1. Rh3Ta on amorphous SiO2: ML-r2SCAN (remark: a learned potential made the glass; this method failed a lab check) effective work function of the metal on the dielectric 4.4 eV
2. Ca3Au on amorphous ZrO2: ML-r2SCAN (remark: a learned potential made the glass; this method failed a lab check) effective work function of the metal on the dielectric 3.6 eV
3. a-HfO$_{2}$/Ta$_{3}$Ru interface, interfacial oxygen 7 nm⁻²: ML-r2SCAN (remark: a learned potential made the glass; this method failed a lab check) effective work function of the metal on the dielectric 4.1 eV
4. a-SiO$_{2}$/Co$_{3}$Fe interface: ML-r2SCAN (remark: a learned potential made the glass; this method failed a lab check) effective work function of the metal on the dielectric 4.2 eV
5. a-SiO$_{2}$/CdV interface: ML-r2SCAN (remark: a learned potential made the glass; this method failed a lab check) effective work function of the metal on the dielectric 3.8 eV
6. a-Al$_{2}$O$_{3}$/crystalline Nb$_{3}$Lu interface: ML-r2SCAN (remark: a learned potential made the glass; this method failed a lab check) effective work function of the metal on the dielectric 3.6 eV
7. a-SiO$_{2}$/Mo$_{3}$Fe interface: ML-r2SCAN (remark: a learned potential made the glass; this method failed a lab check) effective work function of the metal on the dielectric 4.1 eV
8. largely disordered MgZn on amorphous SiO2: ML-r2SCAN (remark: a learned potential made the glass; this method failed a lab check) effective work function of the metal on the dielectric 3.4 eV
9. a-Al$_{2}$O$_{3}$/Al$_{3}$Cr interface: ML-r2SCAN (remark: a learned potential made the glass; this method failed a lab check) effective work function of the metal on the dielectric 3.6 eV
10. a-HfSiO$_{4}$/Ir$_{3}$Hf interface: ML-r2SCAN (remark: a learned potential made the glass; this method failed a lab check) effective work function of the metal on the dielectric 4.6 eV
11. BiSi on amorphous ZrO2: ML-r2SCAN (remark: a learned potential made the glass; this method failed a lab check) effective work function of the metal on the dielectric 4.2 eV
12. a-SiO$_{2}$/crystalline Pt interface: ML-r2SCAN (remark: a learned potential made the glass; this method failed a lab check) effective work function of the metal on the dielectric 5.4 eV